Estimates, from a fitted model

# ML-estimated thermal conductivity κ [W/mK]; ML-estimated average volume per atom [Å³ per atom]
CsTl0.45K0.45Cl3 = 0.64, 32
Ag1.94Cs0.06O = 1.6, 17.8
Ag3SnAs7 = 1.0, 22